Learned estimates of DFT results for real and hypothetical materials (not calculations)

ML-r2SCAN+rVV10 with HSE06 band edges run on CdS(111)A (F-43m)/C(100) (Fd-3m) stack finished: valence offset (film less substrate) = -0.22 eV
ML-r2SCAN meta-GGA run on Sr3La4Mg2ZnCo2 (R3) finished: resistivity at 300 K = 136 μΩ cm
ML-r2SCAN+rVV10 run on As2S (P-3m1, no. 164), interchange of one S atom and one As atom, charge: 0 finished: energy to exchange two nearby atoms = 1.42 eV
ML-r2SCAN meta-GGA run on Na4OBr2 (I4/mmm), (001) surface finished: surface energy = 0.16 J/m²
an ML model of a learned potential run on amorphous Se0.64Ge0.31Si0.05 finished: density = 3.99 g/cm³
ML-r2SCAN meta-GGA run on Tl2GaAlSe4 (I-42m), (110) surface finished: ionization potential = 4.78 eV
ML-r2SCAN meta-GGA run on MgNi2Sr2(031) slab (Immm, no. 71) finished: work function = 2.70 eV
ML-r2SCAN with hybrid band edges run on Al0.8Sn0.2O1.16N0.29/GaN (remark: a learned potential made the glass; this method failed a lab check) finished: electron barrier = 0.54 eV